These calculated values have been blurred a little, so none is exact

formula & system & method & ε(0/-1) above the valence band maximum [eV] \\
\hline
polar orthorhombic HfO2 & Si in place of one Hf atom paired with Y on the Hf site & approximate HSE06 & 1.29 \\